Surrogate-model predictions

We ran estimated hybrid DFT (HSE06) on migration of the F_Si–V_Si pair in 4H-SiC in P63mc (charge state +1) and found that its migration barrier is 7.14 eV.